Estimates from a network trained on simulations for real and hypothetical materials:

Task: estimate the ML-HSE06 hybrid DFT result for monoclinic Sc(NO3)3 in P2_1/c, No. 14.
Answer: estimated band gap Eg 5.26 eV

Q: What does ML-HSE06 hybrid DFT give for monoclinic Rb3PuF7 in Cm, No. 8?
A: The estimated band gap Eg is 4.11 eV.

Task: estimate the ML-DD-r²SCANH with spin-orbit coupling result for monoclinic In2TeS4 in C2/m, No. 12.
Answer: estimated band gap Eg 1.56 eV

Task: estimate the ML-HSE06 hybrid DFT result for tetragonal SrCaGe2N4 in I-4, No. 82.
Answer: estimated band gap Eg 3.88 eV

Task: estimate the ML-HSE06 hybrid DFT result for MoTeO6 in R-3.
Answer: estimated band gap Eg 2.80 eV

Q: What does ML-HSE06 hybrid DFT give for Sr2Ac2LaYTi2O12 in C2?
A: The estimated band gap Eg is 4.60 eV.

Task: estimate the ML-HSE06 hybrid DFT result for monoclinic Cs3Hf2OsN2O6 in C2/m, No. 12.
Answer: estimated band gap Eg 1.59 eV

Task: estimate the ML-HSE06 hybrid DFT result for monoclinic K4Co2Te2Mo4WO21 in Pc, No. 7.
Answer: estimated band gap Eg 3.26 eV